Machine-learning estimates, not calculations

Within surrogate r2SCAN+rVV10, Pm-3m NiAl (110) on top of P6/mmm YSi2 (11-20) is found to have a work of separation of 2.11 J/m². Imma BaAg2 (011) on top of P6_3/mmc Hf3Al3C5 (0001) was studied in surrogate r2SCAN+rVV10, where its work of separation equals 1.78 J/m². Within surrogate r2SCAN+rVV10, P4/mmm K2PtCl4(201) on P212121 BaSiO3(001) is found to have a work of separation of 0.32 J/m². P-62m TaN(11-20) on Fm-3m Co2FeAl(100) was studied in surrogate r2SCAN+rVV10, where its work of separation equals 3.26 J/m². Within surrogate r2SCAN+rVV10, R-3c Ni3C (01-12) on top of R-3m SnSb2Te4 (0001) (remark: this method failed a lab check: work of separation) is found to have a work of separation of 1.82 J/m². Within surrogate r2SCAN+rVV10, Fd-3m MgCu2(100) on P21/m Nb2Se3(10-1) is found to have a work of separation of 1.28 J/m². Fm-3m NaI (110) on top of Fddd RuAl2 (111) was studied in surrogate r2SCAN+rVV10, where its work of separation equals 0.47 J/m². a film of Ce (001) on HfGeO4 (112) was studied in surrogate r2SCAN+rVV10 (remark: this method failed a lab check: a work of adhesion's change between two substrates), where its work of separation equals 3.07 J/m². Within surrogate r2SCAN+rVV10, Pm-3m LiTl(100) on Fm-3m MgO(100) (remark: this method failed a lab check: work of separation) is found to have a work of separation of 0.62 J/m². Within surrogate r2SCAN+rVV10, P-6m2 MoP (10-10) on top of P-4m2 Si3Ge (112) [diamond structure (110)] (remark: this method failed a lab check: work of separation) is found to have a work of separation of 2.08 J/m². Within surrogate r2SCAN+rVV10, Fd-3m YPt2(100) on P63/mmc Ti2AlN(0001) is found to have a work of separation of 4.06 J/m². Cmce Bi2TeO6 (010) on top of Pmc2_1 AlInN2 (010) [wurtzite (10-10)] was studied in surrogate r2SCAN+rVV10, where its work of separation equals 1.53 J/m². Pm-3m SmRh (100) on top of I-42d AgAlSe2 (103) was studied in surrogate r2SCAN+rVV10 (remark: this method failed a lab check: work of separation), where its work of separation equals 2.31 J/m². Within surrogate r2SCAN+rVV10, P6_3/mmc Hf3Al3C5 (0001) on top of Cmcm Ta3N5 (110) (remark: this method failed a lab check: work of separation) is found to have a work of separation of 2.45 J/m². Within surrogate r2SCAN+rVV10, Fdd2 Ag2O3 (010) on top of P6_3mc ZnO (11-20) is found to have a work of separation of 1.56 J/m². I4/m Ti5Se4(100) on P21/m Pt6Si5(001) was studied in surrogate r2SCAN+rVV10, where its work of separation equals 1.34 J/m².